These calculated values have been blurred a little, so none is exact

Si in Fd-3m, vacancy-mediated bismuth diffusion, diamond-cubic, on Si's site, paired with a vacancy of Si, charge +1 by approximate r2SCAN (remark: r2SCAN's barrier changed by -0.30 eV from the smaller supercell to the larger, so it may not be converged in the cell's size; In r2SCAN, at the lowest form, the triplet lies only +0.11 eV from the closed shell before it relaxes, and it has a path only in the smaller cell) -> migration energy (in all three dimensions) 2.15 eV
TiO2 in P42/mnm, La migration by the interstitial mechanism, rutile, charge +3 by approximate r2SCAN (remark: The r2SCAN search in the smaller supercell gave a path whose top lies 0.3 eV above this path's highest saddle in that same cell; r2SCAN's barrier changed by -0.38 eV from the smaller supercell to the larger, so it may not be converged in the cell's size; In r2SCAN a form with the displaced host atom further from the guest, or the host further rearranged, lies up to 0.7 eV below the lowest compact form) -> migration enthalpy (in all three dimensions) 1.51 eV
C in Fd-3m, interstitially diffusing F, q = +1, diamond-cubic by approximate HSE06 (remark: The program warned of excitonic_instability at the lowest form or on the highest hop, so an electronic state may not be the lowest; At the highest saddle the closed shell isn't the lowest electronic state; If the spin changes on the way, to 2 unpaired electrons, the barrier in HSE06 could be as low as 4.49 eV) -> migration barrier (in all three dimensions) 4.66 eV
ZnTe, K atom at an interstitial site in the +1 charge state, zinc-blende by approximate r2SCAN (remark: The lowest form's or the saddle's largest moves, in the smaller cell and then in HSE06, add up to over 0.8 Å, so HSE06's value is less sure) -> migration barrier (in all three dimensions) 0.89 eV
β-N4Si3, vanadium interstitial migration, 2+ charge state, unpaired electrons: 3 by approximate HSE06 -> migration barrier along [0 0 1] 0.74 eV
BN in F-43m, substitutional Mg on the B sublattice diffusing with a B vacancy carrying total charge -4, zinc-blende by approximate r2SCAN (remark: The guest and the vacancy have formal charges of one sign, so they may repel, and be kept together only by the definition) -> migration barrier (in all three dimensions) 3.09 eV
InP, Co_int carrying total charge +1, zinc-blende, unpaired electrons: 2 by approximate HSE06 (remark: The search reached its limit of time before it had tried every likely hop, so a lower path is likelier than usual) -> migration barrier (in all three dimensions) 0.65 eV
litharge-type SnO, 0 state of Pt in interstitial configuration by approximate r2SCAN -> migration barrier (within the (0 0 1) plane) 0.16 eV
Y3Al5O12, diffusing K interstitials carrying total charge +1, garnet by approximate HSE06 (remark: 1 of the search's elastic bands or relaxations gave no result, which could hide a lower path) -> long-range migration barrier (in all three dimensions) 1 eV
LaAlO3 in R-3c, interstitial Sn atoms, q = +4, rhombohedral by approximate HSE06 (remark: In r2SCAN a form with the displaced host atom further from the guest, or the host further rearranged, lies up to 0.5 eV below the lowest compact form) -> migration barrier (in all three dimensions) 2.92 eV
rock-salt MgO, interstitial C atoms in the +4 charge state by approximate HSE06 -> hopping barrier for long-range diffusion (in all three dimensions) 2.3 eV
SiGe in F-43m, Pt interstitial in charge state 0, ordered zinc-blende by approximate r2SCAN -> diffusion barrier (in all three dimensions) 0.91 eV
LiTaO3 in R3c, Cu interstitial, q = +2, rhombohedral, unpaired electrons: 1 by approximate r2SCAN -> kinetic barrier to long-range diffusion (within the (0 0 1) plane) 1.14 eV
InGaAs2 in P-4m2, migration of interstitial Cr, ordered zinc-blende, charge +1, unpaired electrons: 5 by approximate HSE06 -> migration energy (within the (0 0 1) plane) 0.49 eV
rutile germanium dioxide in P42/mnm, interstitial vanadium diffusion, 2+ charge state, unpaired electrons: 3 by approximate r2SCAN -> migration barrier (along [0 0 1]) 1.34 eV
Sc2O3 in Ia-3, vacancy-mediated aluminum diffusion, bixbyite, on Sc's site, paired with a vacancy of Sc, charge -3 by approximate HSE06 -> kinetic barrier to long-range diffusion (in all three dimensions) 2.48 eV
GaN in P63mc, interstitial Ag diffusion, wurtzite, charge +1 by approximate r2SCAN -> migration enthalpy (within the (0 0 1) plane) 0.31 eV
Mo, He(i), bcc by approximate r2SCAN -> rate-limiting migration barrier (in all three dimensions) 0.62 eV
zinc-blende GaP, mobile interstitial C carrying total charge 0 by approximate HSE06 -> hopping barrier for long-range diffusion (in all three dimensions) 1.33 eV
Ga2O3, Ti on interstitial sites in charge state +4, β-phase by approximate r2SCAN -> migration barrier (along [0 0 1]) 0.84 eV
wurtzite ZnO, Ti_Zn-V_Zn pair in the 0 charge state by approximate r2SCAN -> energy barrier for diffusion (excluding formation) (within the (0 0 1) plane) 1.05 eV
bulk 2H-WSe2, Co_int in the 0 charge state, unpaired electrons: 1 by approximate r2SCAN (remark: At the lowest form or the saddle a carrier is only weakly bound, and spreads over much of the supercell) -> rate-limiting migration barrier (within the (0 0 1) plane) 0.88 eV
HfSiO4, Ag on interstitial sites, q = 0, zircon-type, unpaired electrons: 1 by approximate r2SCAN -> migration barrier (along [0 0 1]) 0.29 eV
In2O3 in Ia-3, mobile interstitial Mg with charge +2, bixbyite by approximate r2SCAN -> long-range migration barrier (in all three dimensions) 1.24 eV